Machine-learning estimates for materials that may not exist:

Mn<sub>2</sub>HfGe [P6<sub>3</sub>/mmc, No. 194] was studied in ML-DFT-PBEsol, where its bulk modulus K equals 182 GPa. LaTc<sub>2</sub>PtI<sub>2</sub>Cl<sub>2</sub> [P2<sub>1</sub>/m, No. 11] was studied in ML-DFT-HSE06, where its predicted band gap equals 0.13 eV. Within ML-DFT-r2SCAN, the interface between Sc<sub>3</sub>W and a-HfO<sub>2</sub> (remark: a learned potential made the glass) is found to have an unrelaxed interfacial separation energy per unit area of 3.95 J/m^2. Within ML-DFT-r2SCAN, a neutral Pt monovacancy in Y<sub>3</sub>Pt<sub>7</sub>Ga<sub>8</sub> [P-62m, No. 189] (Pt-rich) is found to have a ΔE<sub>f</sub> of 1.61 eV. Within ML-r2SCAN+U, MnCrCoO<sub>4</sub> [P312, No. 149] is found to have a m<sub>e</sub>* of 3.1 m_0. Within ML-DFT-r2SCAN, Ti3AlC2 on diamond(001) is found to have an interface energy per unit area of 0.84 J/m^2. Within ML-DFT-r2SCAN, the Li<sub>3</sub>Sb(100) surface [Pmmn, No. 59] is found to have a γ<sub>surf</sub> of 0.50 J/m^2. ClRhSn [Imm2, No. 44] was studied in ML-DFT-HSE06, where its predicted band gap equals 0.92 eV. Rb<sub>8</sub>AgAl<sub>11</sub> [P6<sub>3</sub>/m, No. 176] was studied in ML-DD-r2SCANH with r2SCAN's spin-orbit coupling, where its predicted band gap equals 1.12 eV. Within ML-r2SCAN+rVV10 with HSE06 band edges, a Fm-3m Ag(100) contact to Pnma LaYO<sub>3</sub>(001) (remark: this method failed a lab check) is found to have an n-type SBH of 3.58 eV. MgBe<sub>4</sub>B<sub>6</sub>C<sub>13</sub> [C2/m, No. 12] was studied in ML-r2SCANh, where its static dielectric constant ε<sub>0</sub> equals 10.0. Within ML-DFT-r2SCAN, Zn<sub>12</sub>CuHg<sub>3</sub>I<sub>30</sub>Br [I-4, No. 82] is found to have an electronic contribution to the dielectric constant from r2SCAN of 4.50. Within ML-r2SCAN+rVV10, a film of P4<sub>2</sub>/nmc ZrO<sub>2</sub>(100) on Pnnm FeSe<sub>2</sub>(001) (remark: this method failed a lab check) is found to have a work per unit area to separate the interface into two free surfaces of 0.99 J/m^2. Within ML-r2SCAN+rVV10, (Nb<sub>2</sub>O<sub>5</sub>)<sub>0.299</sub>(SiO<sub>2</sub>)<sub>0.416</sub>(BaO)<sub>0.286</sub> glass (remark: a learned potential made the glass) is found to have a Young's modulus of 57 GPa. a Si<sub>0.25</sub>Ge<sub>0.75</sub>/Zn<sub>0.25</sub>Hg<sub>0.75</sub>S heterostructure on a (001) Ge substrate was studied in ML-HSE06 + spin-orbit coupling (remark: this method failed a lab check), where its hole barrier from the first layer into the second layer equals 0.95 eV. The (112) surface of HfZr2TiO8 [P-1] was studied in ML-DFT-r2SCAN, where its valence band maximum below the vacuum level equals 7.25 eV.